Values estimated by a neural network for materials that may not exist:

Crystal; Symmetry; Method; Total infrared absorption intensity [km/mol]
CsBaCa3Al2P5; C2/c; ML-r²SCAN; 6169
zinc vanadium oxide (ZnVO2); Fd-3m; ML-r2SCAN+U and HSE06; 2220
Gd3(AsO4)2(OH)2; P21/c; ML-r2SCAN+U and HSE06; 10110
scandium tin oxide (Sc2Sn2O7); Pca21; ML-r²SCAN; 10005
lithium calcium ruthenium oxide (LiCa3RuO6); R-3c; ML-r2SCAN+U and HSE06; 10001
RaAgLiGeS4; C2; ML-r2SCAN+rVV10 and r2SCAN; 2129
Bi2Te2O; P2/c; ML-r2SCAN+rVV10 and r2SCAN; 5219
rubidium mercury bromide (RbHgBr3); Pnma; ML-r2SCAN+rVV10 and r2SCAN; 336
Fe3As4Te2; P21/c; ML-r2SCAN+rVV10 and r2SCAN; 5087
Ba3TeSe2; Immm; ML-r²SCAN; 1028
magnesium titanium mercury oxide (Mg13Ti2Hg3O20); P31; ML-r²SCAN; 27297
Na6Li9As5S20; Pm; ML-r²SCAN; 8477